Surrogate-model predictions

[ML-estimated r²SCAN+rVV10] TiSi2 (001) (Fddd)/SiC2N4 (111) interface (remark: this method failed a lab check: work of separation): work of separation = 1.45 J/m2
[ML-estimated r²SCAN+rVV10] Cr5B3 (001)/BeSe (100) interface (remark: this method failed a lab check: work of separation): work of separation = 2.61 J/m2
[ML-estimated r²SCAN+rVV10] Y (0001)/TaN (110) (rock salt type) stack (remark: this method has passed no lab check, and failed one on pairs that react): work of separation = 3.92 J/m2
[ML-estimated r²SCAN+rVV10] RuO2 (100)/SrBi2O4 (100) interface (remark: this method failed a lab check: work of separation): work of separation = 0.53 J/m2
[ML-estimated r²SCAN+rVV10] Be (10-10)/HoS (100) interface: work of separation = 1.59 J/m2
[ML-estimated r²SCAN+rVV10] Pt (100)/BaNiO3 (10-10) interface (remark: this method failed a lab check: work of separation): work of separation = 0.66 J/m2
[ML-estimated r²SCAN+rVV10] CoSi (100)/ZrNi3 (0001) interface: work of separation = 4.08 J/m2
[ML-estimated r²SCAN+rVV10] PrCd (111)/ScB2 (10-11) interface: work of separation = 2.15 J/m2
[ML-estimated r²SCAN+rVV10] Nb5Te4 (110)/YAlO3 (001) interface (remark: this method failed a lab check: work of separation): work of separation = 0.69 J/m2
[ML-estimated r²SCAN+rVV10] SnO (001)/Cu2ZnSnS4 (100) interface: work of separation = 0.57 J/m2
[ML-estimated r²SCAN+rVV10] Ca4As2O (001)/Na2HgO2 (001) interface: work of separation = 0.85 J/m2
[ML-estimated r²SCAN+rVV10] Ni(001) on BaF2(111) (fluorite structure) (remark: this method failed a lab check: a work of adhesion's change between two substrates): work of separation = 0.67 J/m2